Properties predicted by machine learning for materials that may not exist (not first-principles results).

Ti3CoAl3Ge2 (space group P-62m) by ML-r²SCAN => density of states at the Fermi energy 0.526 per eV per atom
Rb2NaMn(CN)6 (space group P21/c) by ML-r2SCAN shifted to the HSE06 gap => direct absorption edge (α = 1 μm⁻¹) 3.28 eV
Cs3Nb(TiO4)2 (space group P-3m1) by ML-r2SCAN shifted to the HSE06 gap => n(0) 1.91
CrF10GaNa2Rb2 (space group Cc) by ML-HSE => αe 13.7 Å³ per formula unit